Throughout this document, values are a machine-learned model's estimates of what the named functional would produce, not calculations or measurements. Some random noise has been added.

What does ML-predicted r2SCAN meta-GGA give for the dopant segregation energy (best interface site relative to the semiconductor interior, negative if the interface is preferred) of Mo at an interstitial site at the interface between Cr (bcc) and Ge(001) (remark: an idealized interface)? -3.8 eV.
Evaluating the relaxed work of separation (cost per unit area of detaching the film, with the impurity on the more favourable face) for the Cd(0001)/zinc blende-type SiC(110) interface after the addition of an amount of H equivalent to 1/3 ML (remark: not checked against measurements) with ML-predicted r2SCAN meta-GGA gives about 0.7 J m⁻².
Result for one Zn atom in place of a host Si atom in the interfacial region of amorphous Sc0.8Y0.2O1.5/Si(001) (remark: an idealized interface; a learned potential made the glass), ML-predicted r2SCAN meta-GGA level, bulk-to-interface segregation energy: 0.2 eV.
Within ML-predicted r2SCAN meta-GGA, the work of separation for the CuPd(110)/YF3(001) stack with C at a dose of 1.0e15 cm^-2 between the layers (remark: not checked against measurements) comes to about 0.5 J m⁻².
The value we adopt for the ML-predicted HSE06 hybrid DFT Eb (positive if bound) for neutral defects of interstitial Cu next to interstitial Zn in diamond cubic Si (Fd-3m) is 0.5 eV.
The work of adhesion (energy per area to part the interface into relaxed surfaces, leaving the impurity where the energy is lower) that ML-predicted r²SCAN+rVV10 assigns to W(110) on Ti5Si3(10-10) with C at 1/3 monolayer coverage where the two meet (remark: this method has passed no lab check, and failed one on pairs that react) is 5.28 J m⁻².
The ML-predicted r²SCAN+rVV10 number for the work of adhesion (energy per area to part the interface into relaxed surfaces, leaving the impurity where the energy is lower) of an interface holding 12.2 atoms/nm² of H between CoAl(110) and C54-type TiSi2(111) (remark: this method has passed no lab check, and failed one on pairs that react) is 1.68 J m⁻².
ML-predicted r2SCAN meta-GGA best-site segregation energy (interface minus semiconductor interior) for interstitial Au at the AuZn/Si(110) interface (remark: an idealized interface): -1.8 eV.
For reference, the ML-predicted r2SCAN meta-GGA interfacial segregation energy for Ti5Ge3 (Mn5Si3 type) on SiGe(110) with an interstitial Fe atom at the interface (remark: an idealized interface) is about -2.5 eV.
According to ML-predicted HSE06 hybrid DFT, the pairing energy (neutral pair from neutral constituents, positive if bound) for Sc substituting for Mo adjacent to Si substituting for S (Sc$_{Mo}$–Si$_{S}$) in 2H-MoS$_{2}$ equals 0.2 eV.
At the ML-predicted r2SCAN meta-GGA level, the impurity-modified work of separation for In(101)/N-terminated Ta2N(-12-11) with a sheet density of 1.4e15 H atoms per cm² between film and substrate (remark: not checked against measurements) is 0.5 J m⁻².
